Output of a DFT surrogate for known or invented materials:

We ran ML-r2SCAN+rVV10 and r2SCAN on Ag2CdGeTe2Se2 (space group C2) and found that its max. longitudinal piezo voltage constant g is 49 mV m/N.